Estimated by a model fitted to DFT

Formula	System	Functional	Fixed-charge binding energy for Zr_Hf(-1) + Cu_i(-2) → Zr_Hf–Cu_i(-3) [eV]
ferroelectric orthorhombic HfO2	Zr substituting for Hf next to a Cu interstitial	surrogate HSE06	0.34